BiAlO₃/CaSnO₃ (substrate: KTaO₃(001)) / an ML model of a dielectric-dependent hybrid + SOC (remark: this method failed a lab check) / hole barrier from BiAlO₃ into CaSnO₃ 1.33 eV